According to ML-r²SCAN, Zn4As2O (I4/mmm) has an effective mass of electrons along the crystallographic c axis of 0.23 m₀.
At the ML-r²SCAN+U level, Ba2MoO4 (R3c) shows an effective mass of electrons along the crystallographic c axis of 3 m₀.
At the ML-r²SCAN level, NaPaV2O8 (P-3m1) shows an effective mass of electrons along the crystallographic c axis of 12 m₀.
At the ML-r²SCAN level, Sr2Ca4LaF12 (R-3) shows an effective mass of electrons along the crystallographic c axis of 2.4 m₀.
At the ML-r²SCAN level, Rb3ZnH5 (I4/mcm) shows an effective mass of electrons along the crystallographic c axis of 0.8 m₀.
At the ML-r²SCAN+rVV10 level, Cs5Rb3Cl8 (R-3m) shows an effective mass of electrons along the crystallographic c axis of 0.4 m₀.
At the ML-r²SCAN+U level, BaSrCoMoO6 (C2/c) shows an effective mass of electrons along the crystallographic c axis of 1.9 m₀.
At the ML-r²SCAN level, YAlInCu3S6 (P-3m1) shows an effective mass of electrons along the crystallographic c axis of 0.4 m₀.
At the ML-r²SCAN level, GaYF6 (R-3) shows an effective mass of electrons along the crystallographic c axis of 0.6 m₀.
At the ML-r²SCAN+rVV10 level, C9Li21O4P (P63) shows an effective mass of electrons along the crystallographic c axis of 1.9 m₀.
At the ML-r²SCAN level, ThVN3 (R3c) shows an effective mass of electrons along the crystallographic c axis of 1.2 m₀.
At the ML-r²SCAN level, KScCr2O8 (I-4m2) shows an effective mass of electrons along the crystallographic c axis of 1.5 m₀.